Machine-learning estimates, not calculations

I4/mcm CoSn2(110) on Fm-3m ScS(100) by ML-estimated r²SCAN+rVV10 => W_sep 1.1 J/m²
Co2AlSi2(0001)/TaN(10-10) (P-6m2) interface by ML-estimated r²SCAN+rVV10 => W_sep 1.7 J/m²
HoHg(100)/HfN(100) interface by ML-estimated r²SCAN+rVV10 => W_sep 2.4 J/m²
ZrSi(010)/NbPd3(001) interface by ML-estimated r²SCAN+rVV10 => W_sep 4.9 J/m²
Co2MnSn(100)/BaNb4O6(001) interface by ML-estimated r²SCAN+rVV10 => W_sep 3 J/m²
HfIr3(110)/Bi2In4S9(001) interface by ML-estimated r²SCAN+rVV10 (remark: this method failed a lab check: work of separation) => W_sep 2.8 J/m²
CaAg(010)/ScPdSb(110) interface by ML-estimated r²SCAN+rVV10 (remark: this method failed a lab check: work of separation) => W_sep 1.7 J/m²
Cr(100)/ZnGa2O4(100) interface by ML-estimated r²SCAN+rVV10 (remark: this method failed a lab check: work of separation) => W_sep 3.2 J/m²
hexagonal Co(0001)/LaSeF(10-12) interface by ML-estimated r²SCAN+rVV10 (remark: this method failed a lab check: work of separation) => W_sep 1.8 J/m²
Ni(001) on Ta-ended Ta2N(10−11) (ε-Fe2N structure) by ML-estimated r²SCAN+rVV10 (remark: this method has passed no lab check, and failed one on pairs that react) => W_sep 5.2 J/m²
YPt3(111)/W2C(010) interface by ML-estimated r²SCAN+rVV10 => W_sep 4.4 J/m²
SmRh(100)/V5Si3(100) interface by ML-estimated r²SCAN+rVV10 => W_sep 5 J/m²
Ag(100)/Ca3SnO(110) interface by ML-estimated r²SCAN+rVV10 (remark: this method failed a lab check: work of separation) => W_sep 1.2 J/m²
Ni2In3(0001)/Pd3S(001) interface by ML-estimated r²SCAN+rVV10 => W_sep 3 J/m²
ZrRu(110)/RuAl(100) interface by ML-estimated r²SCAN+rVV10 => W_sep 4.9 J/m²
PtSi(101)/Pd3S(001) interface by ML-estimated r²SCAN+rVV10 => W_sep 2.9 J/m²